amorphous Ti78Si22 oxynitride with 8% N | ML-r²SCAN+rVV10 (remark: a learned potential made the glass) | mass density 3.57 g/cm³
Ni2In on 6H-SiC(0001) | ML-r²SCAN with HSE06 band edges (remark: this method failed a lab check) | Schottky barrier height for electrons 1.11 eV
melt-quenched amorphous (SiO2)0.792(MgO)0.167(Al2O3)0.042 | ML-r²SCAN+rVV10 (remark: a learned potential made the glass) | formation energy per atom (E_form) -2.98 eV atom⁻¹
BL NiO | ML-r²SCAN+rVV10 (remark: this method failed a lab check) | work of separation W_sep 0.503 J/m²
Y2RuAuC (P4/mmm) | ML-r²SCAN | ω_p 4.82 eV
Ca2Nb2O7 (Cc) | ML-r²SCAN (remark: without LO-TO splitting) | top zone-centre optical mode 887 1/cm
Ga2SbAsSe2 (P3m1), T/K = 300 | ML-r²SCAN | isotopically pure lattice thermal conductivity 10.5 W m⁻¹ K⁻¹
Cd0.3125Hg0.6875Te/Mg0.3125Cd0.6875Se, (001) orientation, at the in-plane lattice constant of CdTe | ML-HSE06 + SOC (remark: this method failed a lab check) | conduction-band offset (Cd0.6875Mg0.3125Se minus Hg0.6875Cd0.3125Te) 0.54 eV
Ta3WC4 (Pm-3m), (110) surface | ML-r²SCAN | surface formation energy 2.33 J/m²
Ta2Nb6SiRu34O3 (P-3m1) | ML-r²SCAN | ΔH_f -0.37 eV atom⁻¹
melt-quenched amorphous Si15Sb27Te50Se8 | ML-r²SCAN+D3 (remark: a learned potential made the glass) | formation energy per atom (ΔE_f) -0.02 eV atom⁻¹
melt-quenched amorphous (TeO2)0.57(SiO2)0.26(GeO2)0.17 | ML-r²SCAN+rVV10 (remark: a learned potential made the glass) | Young's modulus of elasticity 51.2 GPa
TaSn2 (Fd-3m) | ML-r²SCAN+rVV10 | ΔH_f 0.16 eV atom⁻¹
cesium tantalate (CsTaO3) (R-3), (01-12) surface | ML-r²SCAN | ionisation energy 4.67 eV
ZrTiMoO6 (P42nm) | ML-HSE | estimated band gap 1.55 eV
HfNi12Zn3 (P4/mmm), Ni and Hf on each other's sites, charge: 0 | ML-r²SCAN | formation energy of a close antisite pair 0.12 eV
SiAg2P2PtS8 (P2) | ML-r²SCAN+rVV10 | ΔH_f -0.38 eV atom⁻¹
Re (0001)/zabuyelite-structured Li2CO3 (001) stack | ML-r²SCAN+rVV10 with HSE06 band edges | Schottky barrier height for electrons 3.92 eV
Nb6VIn(211) surface (Pm-3) | an ML model of the study of adsorption in HSE06+D4 (starting from r²SCAN's structures) | OH adsorption energy (HSE06+D4) -2.24 eV
BaB2C16(010) surface (Cmmm) | ML-r²SCAN | surface formation energy 0.37 J/m²
Bi3AsS6 (R-3m) | ML-r²SCAN+rVV10 | ΔH_f -0.28 eV atom⁻¹
FePd2Nb (P4/mmm) | ML-r²SCAN | ω_p 3.84 eV
TiNb2Al (R3m) | ML-r²SCAN | shear modulus 53 GPa
Y3Ni2Sn4 (C2/m) | ML-r²SCAN | ω_p 2.83 eV
tetragonal BaTiO3 (100) contacted by cubic CuAu3 (110) | ML-r²SCAN+rVV10 with HSE06 band edges (remark: this method failed a lab check) | Schottky barrier height for electrons 0.18 eV
CoTeS (P213) | ML-r²SCAN | shear modulus 56 GPa
Ca2LaTaO6 (P21) | ML-r²SCAN | electron band mass 2.21 mₑ
Be2ZnCu2SiNi3 (P-3m1), (0001) surface | ML-GGA-PBEsol | surface formation energy 1.49 J/m²
AlGe (Pbca), Al and Ge on each other's sites, charge: 0 | ML-r²SCAN | formation energy of a close antisite pair 1.19 eV
YZrSb2 (R-3m) | ML-r²SCAN+rVV10 | shear modulus 43.7 GPa
melt-quenched amorphous (GeO2)0.72(TiO2)0.25(HfO2)0.03 | ML-r²SCAN+rVV10 (remark: a learned potential made the glass) | mass density 3.82 g/cm³
Ra2VO2N2H (P212121) | ML-r²SCAN+D4 | bulk modulus B_0 65 GPa